# Neural-network predictions (not simulated directly)

## dolomite-type MgSn(BO$_{3}$)$_{2}$
ML-r2SCAN, quasi-harmonic to first order results
r²SCAN orientation-averaged coefficient of linear thermal expansion at 300 K: 6.3 ×10⁻⁶ K⁻¹

## Zr20In3Ge12 (P4/n)
ML-DFT-r2SCAN results
average linear thermal expansion coefficient at 300 K: 8.5 ×10⁻⁶ K⁻¹

## monoclinic V$_{2}$Sb$_{2}$O$_{7}$ (P2$_{1}$/c, No. 14)
ML-DFT-r2SCAN results
average linear thermal expansion coefficient at 300 K: 7.8 ×10⁻⁶ K⁻¹

## CaV3O8 (P21/m)
ML-r2SCAN, quasi-harmonic to first order results
r²SCAN orientation-averaged coefficient of linear thermal expansion at 300 K: 8.0 ×10⁻⁶ K⁻¹

## ZnV2O6 (P21/c)
ML-r2SCAN, quasi-harmonic to first order results
r²SCAN orientation-averaged coefficient of linear thermal expansion at 300 K: 11.4 ×10⁻⁶ K⁻¹

## cubic Dy$_{8}$CS$_{6}$ (Fm$\bar{3}$m, No. 225)
ML-r2SCAN, quasi-harmonic to first order results
r²SCAN orientation-averaged coefficient of linear thermal expansion at 300 K: 9.8 ×10⁻⁶ K⁻¹

## Al3TiN4 (Pm-3m)
ML-r2SCAN, quasi-harmonic to first order results
r²SCAN orientation-averaged coefficient of linear thermal expansion at 300 K: 7.4 ×10⁻⁶ K⁻¹

## hexagonal nickel gallium carbide Ni$_{2}$GaC (P6$_{3}$/mmc, No. 194)
ML-DFT-r2SCAN results
average linear thermal expansion coefficient at 300 K: 11.3 ×10⁻⁶ K⁻¹

## Ti7HfN8 (Fm-3m)
ML-DFT-r2SCAN results
average linear thermal expansion coefficient at 300 K: 7.4 ×10⁻⁶ K⁻¹

## monoclinic lithium copper silver sulfide LiCu$_{3}$Ag$_{2}$S$_{12}$ (P2/c, No. 13)
ML-r2SCAN, quasi-harmonic to first order results
r²SCAN orientation-averaged coefficient of linear thermal expansion at 300 K: 19.1 ×10⁻⁶ K⁻¹

## orthorhombic HfCu$_{6}$Ni$_{2}$Sn$_{3}$O$_{16}$ (Pmc2$_{1}$, No. 26)
ML-r2SCAN, quasi-harmonic to first order results
r²SCAN orientation-averaged coefficient of linear thermal expansion at 300 K: 7.1 ×10⁻⁶ K⁻¹

## orthorhombic lanthanum iron palladium oxide LaFePdO$_{5}$ (Cmmm, No. 65)
ML-r2SCAN, quasi-harmonic to first order results
r²SCAN orientation-averaged coefficient of linear thermal expansion at 300 K: 6.5 ×10⁻⁶ K⁻¹

## rhombohedral intermetallic BaSr$_{4}$Al$_{9}$ (R$\bar{3}$m, No. 166)
ML-r2SCAN, quasi-harmonic to first order results
r²SCAN orientation-averaged coefficient of linear thermal expansion at 300 K: 15.5 ×10⁻⁶ K⁻¹

## hexagonal vanadium chromium gallium silicide V$_{3}$Cr$_{6}$Ga$_{2}$Si$_{2}$ (P6$_{3}$/mmc, No. 194)
ML-DFT-r2SCAN results
average linear thermal expansion coefficient at 300 K: 10.4 ×10⁻⁶ K⁻¹

## monoclinic KErP$_{2}$S$_{7}$ (P2$_{1}$/c, No. 14)
ML-r2SCAN+rVV10 results
average linear thermal expansion coefficient at 300 K: 19.1 ×10⁻⁶ K⁻¹

## Ba3HfTi2InFe6C7 (P1)
ML-r2SCAN, quasi-harmonic to first order results
r²SCAN orientation-averaged coefficient of linear thermal expansion at 300 K: 7.8 ×10⁻⁶ K⁻¹

## tetragonal intermetallic Y$_{2}$NiPt$_{4}$Ga$_{3}$ (P$\bar{4}$m2, No. 115)
ML-DFT-r2SCAN results
average linear thermal expansion coefficient at 300 K: 11.0 ×10⁻⁶ K⁻¹

## tetragonal intermetallic ScAu$_{2}$Zn (P4/mmm, No. 123)
ML-r2SCAN, quasi-harmonic to first order results
r²SCAN orientation-averaged coefficient of linear thermal expansion at 300 K: 17.0 ×10⁻⁶ K⁻¹

## tetragonal intermetallic Zr$_{2}$Fe$_{2}$In (P4/mbm, No. 127)
ML-DFT-r2SCAN results
average linear thermal expansion coefficient at 300 K: 10.0 ×10⁻⁶ K⁻¹

## GaAl2 (P-3m1)
ML-r2SCAN, quasi-harmonic to first order results
r²SCAN orientation-averaged coefficient of linear thermal expansion at 300 K: 21.0 ×10⁻⁶ K⁻¹

## Sc6Mo7Ge16 (P-6m2)
ML-DFT-r2SCAN results
average linear thermal expansion coefficient at 300 K: 9.8 ×10⁻⁶ K⁻¹

## cubic Zn$_{4}$GeSb$_{4}$ (P$\bar{4}$3m, No. 215)
ML-DFT-r2SCAN results
average linear thermal expansion coefficient at 300 K: 10.7 ×10⁻⁶ K⁻¹

## hexagonal tantalum diarsenide (P6$_{2}$22, No. 180)
ML-r2SCAN, quasi-harmonic to first order results
r²SCAN orientation-averaged coefficient of linear thermal expansion at 300 K: 8.1 ×10⁻⁶ K⁻¹

## monoclinic CaGe$_{3}$O$_{6}$ (C2/m, No. 12)
ML-r2SCAN, quasi-harmonic to first order results
r²SCAN orientation-averaged coefficient of linear thermal expansion at 300 K: 7.6 ×10⁻⁶ K⁻¹